Surrogate-model predictions for known or invented materials (not simulated directly):

With ML-DFT (r2SCAN), we obtain for Mg3Pt2Zn4 (space group #164) an interband contribution to ε2 at 5 eV of 5.38.
Calculations on Sr2CoSbO6 (space group #14) with ML-r2SCAN+U yield an E(lowest non-FM order) − E(FM) of -23 meV per magnetic atom.